Estimates for ideal, clean interfaces

According to ML-r²SCAN+rVV10, the CuAu-type NbIr (100)/cubic InSb (110) interface (remark: this method failed a lab check: work of separation) has an ideal work of separation (W_sep) of 2.5 J m-2.
At the ML-r²SCAN+rVV10 level, the trigonal Ni2In3 (0001)/orthorhombic Cu2SnTe3 (101) interface shows an ideal work of separation (W_sep) of 1.5 J m-2.
According to ML-r²SCAN+rVV10, P21/c ZrO2(110) on I4/mmm Sr4P2O(101) has an ideal work of separation (W_sep) of 1.4 J m-2.
At the ML-r²SCAN+rVV10 level, P42/mnm Ti2N(110) on 4H SiC(10-10) (remark: this method failed a lab check: work of separation) shows an ideal work of separation (W_sep) of 4.4 J m-2.
At the ML-r²SCAN+rVV10 level, the trigonal MgAl2C2 (0001)/rhombohedral RbTmO2 (0001) interface shows an ideal work of separation (W_sep) of 0.2 J m-2.
At the ML-r²SCAN+rVV10 level, Fm-3m Cu(111) on Pm-3m Ca3PN(110) (remark: this method failed a lab check: work of separation) shows an ideal work of separation (W_sep) of 1.1 J m-2.
At the ML-r²SCAN+rVV10 level, a film of Al (111) on Al-terminated Nb2AlC (0001) (211 MAX structure) (remark: this method has passed no lab check, and failed one on pairs that react) shows a separation work of 2.4 J m-2.
At the ML-r²SCAN+rVV10 level, the body-centered cubic Na (100)/W5Si3-type V5Si3 (100) interface shows an ideal work of separation (W_sep) of 1.4 J m-2.
According to ML-r²SCAN+rVV10, the CrB-type TaB (010)/NaCl-type TbN (100) interface (remark: this method failed a lab check: work of separation) has an ideal work of separation (W_sep) of 3 J m-2.
According to ML-r²SCAN+rVV10, Pm-3m BaMoO3(100) on Pm-3m SrHg(100) has an ideal work of separation (W_sep) of 2.7 J m-2.
At the ML-r²SCAN+rVV10 level, P-3m1 Cs2PtC2(10-10) on P-3m1 CaZn2P2(10-11) shows an ideal work of separation (W_sep) of 0.3 J m-2.
At the ML-r²SCAN+rVV10 level, the tetragonal Ba2PbO4 (001)/rhombohedral NaYS2 (10-14) interface shows an ideal work of separation (W_sep) of 0.8 J m-2.
At the ML-r²SCAN+rVV10 level, a film of CuPd (110) on Mo-terminated Mo3Si (001) (A15 structure) (remark: this method has passed no lab check, and failed one on pairs that react) shows a separation work of 3.7 J m-2.
At the ML-r²SCAN+rVV10 level, P4/mbm Nb3B2(110) on F-43m BP(110) (remark: this method failed a lab check: work of separation) shows an ideal work of separation (W_sep) of 4.2 J m-2.
At the ML-r²SCAN+rVV10 level, the monoclinic Ti8Se3 (001)/monoclinic ZrTe3 (001) interface shows an ideal work of separation (W_sep) of 1.8 J m-2.
At the ML-r²SCAN+rVV10 level, the orthorhombic V3B4 (112)/orthorhombic PbBr2 (001) interface (remark: this method failed a lab check: work of separation) shows an ideal work of separation (W_sep) of 0.7 J m-2.
According to ML-r²SCAN+rVV10, a film of Pt (111) on MgTiO3 (10−14) (ilmenite structure) (remark: this method failed a lab check: a work of adhesion's change between two substrates) has a separation work of 1.1 J m-2.
According to ML-r²SCAN+rVV10, the cubic CoGa (110)/tetragonal Sn (101) interface has an ideal work of separation (W_sep) of 2 J m-2.
At the ML-r²SCAN+rVV10 level, the cubic Ir (110)/matlockite-type CaHBr (001) interface (remark: this method failed a lab check: work of separation) shows an ideal work of separation (W_sep) of 0.6 J m-2.
At the ML-r²SCAN+rVV10 level, a film of Pd (111) on GeO2 (0001) (quartz structure) (remark: this method failed a lab check: a work of adhesion's change between two substrates) shows a separation work of 0.6 J m-2.
According to ML-r²SCAN+rVV10, the orthorhombic LaRh (111)/TiO2 (101) [I4_1/amd] interface (remark: this method failed a lab check: work of separation) has an ideal work of separation (W_sep) of 1.6 J m-2.
According to ML-r²SCAN+rVV10, the tetragonal Mo2B (211)/orthorhombic Ni3B (001) interface has an ideal work of separation (W_sep) of 5.2 J m-2.
At the ML-r²SCAN+rVV10 level, the body-centered cubic Li (110)/rhombohedral Al2O3 (0001) interface (remark: this method failed a lab check: work of separation) shows an ideal work of separation (W_sep) of 2.1 J m-2.
At the ML-r²SCAN+rVV10 level, the cubic ZrB12 (111)/face-centered cubic Rh (111) interface shows an ideal work of separation (W_sep) of 5.9 J m-2.
According to ML-r²SCAN+rVV10, the tetragonal InGaSb2 (001) [zincblende (100)]/half-Heusler TmNiSb (100) interface has an ideal work of separation (W_sep) of 1.8 J m-2.
According to ML-r²SCAN+rVV10, the cubic MgSe2 (100)/orthorhombic Ca3SiO (100) interface has an ideal work of separation (W_sep) of 1.6 J m-2.
At the ML-r²SCAN+rVV10 level, a film of TiAl (101) on K-terminated KMgF3 (001) (cubic perovskite structure) (remark: this method failed a lab check: a work of adhesion's change between two substrates) shows a separation work of 0.4 J m-2.
At the ML-r²SCAN+rVV10 level, the Cu3Au-type NbIr3 (111)/tetragonal InPS4 (100) interface (remark: this method failed a lab check: work of separation) shows an ideal work of separation (W_sep) of 1.9 J m-2.
According to ML-r²SCAN+rVV10, the TaN (10-10) [P-6m2]/cubic HoTl (110) interface has an ideal work of separation (W_sep) of 2.3 J m-2.
According to ML-r²SCAN+rVV10, the B2 NdZn (111)/CaCu5-type ThIr5 (0001) interface has an ideal work of separation (W_sep) of 4.7 J m-2.
At the ML-r²SCAN+rVV10 level, Cmcm FeAl6(001) on P63/mmc MoS2(0001) (remark: this method failed a lab check: work of separation) shows an ideal work of separation (W_sep) of 0.7 J m-2.
At the ML-r²SCAN+rVV10 level, the orthorhombic TaVO5 (100)/orthorhombic Ag3PSe4 (110) interface shows an ideal work of separation (W_sep) of 0.2 J m-2.